Calculated results with some random noise added

- Ga2O3 in C2/m, Co migration by the interstitial mechanism, β-phase, charge +3: approximate r2SCAN meta-GGA (remark: r2SCAN's barrier changed by -0.31 eV from the smaller supercell to the larger, so it may not be converged in the cell's size; At the highest saddle the closed shell isn't the lowest electronic state; If the spin changes on the way, to 4 unpaired electrons, the barrier in r2SCAN in the smaller cell could be as low as 1.05 eV; In r2SCAN, in the smaller cell, this record's own spin lies at only 0.96 eV at the highest saddle of the path with 4 unpaired electrons; If the spin changes on the way, to 2 unpaired electrons, the barrier in r2SCAN could be as low as 0.83 eV; If the spin changes on the way, to 2 unpaired electrons, the barrier in HSE06 could be as low as 0.78 eV; In r2SCAN, in the smaller cell, this record's own spin lies at only 0.80 eV at the highest saddle of the path with 2 unpaired electrons) migration barrier (along [0 1 0]) 2.23 eV
- polar orthorhombic HfO2, diffusion of Hf-site Nb via Hf vacancies, q = -3: approximate r2SCAN meta-GGA (remark: The r2SCAN search in the smaller supercell gave a path whose top lies 0.3 eV above this path's highest saddle in that same cell) migration barrier (along [0 0 1]) 2.78 eV